Machine-learning estimates.

According to ML-r2SCAN, La3Mg9Co2Ni4 (10-10) (No. 191) has a ΔE_H2O* (r2SCAN) of -0.77 eV. At the ML model of the study of adsorption in HSE06 (starting from r2SCAN+rVV10's structures) level, Mn2Co3Ge (10-14) (No. 164) shows an Ead of S using HSE06 of -2.66 eV.